# Properties predicted by machine learning

single-layer SnS on a Ru(10-11) electrode / ML-r²SCAN+rVV10 with HSE06 band edges (remark: this method failed a lab check) / electron barrier 0.66 eV
BiInO2 [R-3m] / ML-r2SCAN / plasma frequency 5.73 eV
Ti3Cu2 [P4/nmm] / ML-PBEsol / resistivity at 300 K 35.2 μΩ cm
rhombohedral Tl6TeO12 [R-3, no. 148] / ML-r2SCAN (remark: without LO-TO splitting) / highest zone-center phonon frequency 683 cm⁻¹
tetragonal MoTlO4F [I41, no. 80] / ML-r2SCAN / electronic permittivity 3.77
SbCu2ScSe4 [P3m1] / ML-r²SCAN+rVV10 / estimated band gap 0.46 eV
rhombohedral Nb5B6 [R-3m, no. 166], boron vacancy diffusion, path: the easiest / ML-r²SCAN on a learned potential's paths / migration barrier 1.71 eV
c-BN(001) covered by YPt2 / ML-r²SCAN with HSE06 band edges (remark: this method failed a lab check) / electron barrier 3.89 eV
trigonal Al9MgCa2 [P-3m1, no. 164], aluminum vacancy diffusion, path: the easiest / ML-r²SCAN on a learned potential's paths / migration barrier 0.59 eV
tetragonal Al2BiSe4 [P4/nnc, no. 126], fluorine incorporated on the selenium sublattice, defect formation energy minimized over growth conditions / ML-r²SCAN+rVV10 with HSE06 band edges (remark: further charges may be stable) / formation energy with Fermi level in mid gap 1.37 eV
tetragonal Ga2HgTe4 [I-42m, no. 121] / ML-r2SCAN / mean electron effective mass 0.127 electron masses
triclinic SrLi7Si8O7N9 [P1, no. 1] / ML-r²SCAN+rVV10 / bulk modulus 125 GPa